Approximate values: calculated results with some random noise added.

Method: approximate dielectric-dependent hybrid with spin–orbit coupling; property: electron barrier from the first layer into the second; structure: the β-Ga0.75Al1.25O3/β-AlGaO3 heterojunction, strained to β-Al1.25Ga0.75O3 (−201); value: -0.34 eV.
The approximate HSE06 with spin–orbit coupling prediction for the electron barrier from the first layer into the second of the CdTe0.25S0.75/MgTe0.1875Se0.8125 heterojunction, strained to ZnTe (001) is about 1.19 eV.
Evaluating the electron barrier from the first layer into the second for Al0.25Ga0.75As0.625Sb0.375/In0.1875Ga0.8125As0.5Sb0.5 on InP(001) with approximate HSE06 with spin–orbit coupling gives about -0.10 eV.
In this work, the electron barrier from the first layer into the second for the Ge/ZnSe0.8125S0.1875 heterojunction, strained to Ge (110) (remark: this method failed a lab check: barrier for electrons) at the approximate HSE06 with spin–orbit coupling level is about 0.2 eV.
Based on approximate HSE06 with spin–orbit coupling, the electron barrier from the first layer into the second for the Ga0.875In0.125N/Al0.875In0.125N heterojunction, strained to GaN (0001) is estimated at 0.74 eV.
Here the electron barrier from the first layer into the second for the ZnTe0.375Se0.625/InP heterojunction, strained to InP (110) (remark: this method failed a lab check: barrier for electrons) is given by approximate HSE06 with spin–orbit coupling as about -0.34 eV.
For Al0.4375Ga0.5625As/Hg0.1875Zn0.5Mg0.3125S on GaAs(110) (remark: this method failed a lab check: barrier for electrons), we find the approximate HSE06 with spin–orbit coupling electron barrier from the first layer into the second to be -0.5 eV.
Density functional theory with approximate dielectric-dependent hybrid with spin–orbit coupling puts the electron barrier from the first layer into the second for the BiLu0.5Al0.5O3/KNb0.5Ta0.5O3 heterojunction, strained to SrTiO3 (001) (remark: this method failed a lab check: barrier for electrons) at about -0.4 eV.
What does approximate HSE06 with spin–orbit coupling give for the electron barrier from the first layer into the second of the GaAs/In0.3125Al0.6875As0.25P0.75 heterojunction, strained to GaAs (001)? -0.01 eV.
At the approximate dielectric-dependent hybrid with spin–orbit coupling level, the electron barrier from the first layer into the second for the β-Ga1.25Al0.75O3/β-Al1.5In0.25Ga0.25O3 heterojunction, strained to β-Al0.75Ga1.25O3 (010) is about -0.06 eV.
[approximate HSE06 with spin–orbit coupling] The electron barrier from the first layer into the second for the Al0.9375In0.0625N/Ga0.1875Al0.8125N heterojunction, strained to GaN (0001) is about -0.20 eV.
